Surrogate-model predictions

wurtzite GaN, Hf substituting for Ga paired with a N interstitial by ML-HSE06 -> binding energy (positive if they attract) (Fermi level at the conduction band's bottom) 1.47 eV
monoclinic HfO2, extra, interstitial hydrogen atom beside tin replacing a hafnium atom by ML-estimated HSE06 -> pair binding energy at total charge +1 0.1 eV
4H-SiC, B on C's site next to F on C's site by ML-estimated HSE06 -> equilibrium binding energy at mid-gap 1 eV
α-Al2O3 in R-3c, Hf on Al's site next to P on O's site by estimated HSE06 -> association energy for Hf_Al(0) + P_O(-1) → Hf_Al–P_O(-1) 0.6 eV
silicon, nearest-neighbour pair of one N atom in an interstitial position and a single Ni interstitial by ML-HSE06 -> binding energy when E_F lies at mid-gap 0.76 eV
zinc-blende SiGe, complex of bismuth at a silicon site and a Co_i interstitial, an ordered alloy by ML-HSE06 -> binding energy of the +2 complex -0.27 eV
Hf0.5Zr0.5O2 in hafnia's polar orthorhombic form, with Hf and Zr in alternate (001) planes, V_Hf-Cr_i complex by ML-estimated HSE06 -> energy released by the reaction v_Hf(-4) + Cr_i(+3) → v_Hf–Cr_i(-1) 4.94 eV
monoclinic ZrO2, F interstitial next to substitutional As on the O site by ML-estimated HSE06 -> complex binding energy, As_O(+5) + F_i(-1) → As_O–F_i(+4) 2.44 eV
β-Ga2O3, complex of the C-on-O substitution and one Fe atom in an interstitial position at nearest-neighbour separation by ML-predicted HSE06 -> association energy for C_O(0) + Fe_i(+2) → C_O–Fe_i(+2) 0.86 eV
zinc-blende GaSb, O on Sb's site next to Si on Sb's site by ML-estimated HSE06 -> binding energy of the complex formed via O_Sb(-1) + Si_Sb(-1) → O_Sb–Si_Sb(-2) -0.08 eV
α-quartz SiO2, nearest-neighbour configuration of Nb occupying one Si site and Sr on the Si sublattice by surrogate HSE06 -> association energy for Nb_Si(+1) + Sr_Si(-1) → Nb_Si–Sr_Si(0) 1.73 eV
wurtzite ZnO in P63mc, nearest-neighbor pair of a vacancy on the O site and Sr in place of one Zn atom by ML-estimated HSE06 -> complex binding energy with E_F at the conduction band's bottom 0.25 eV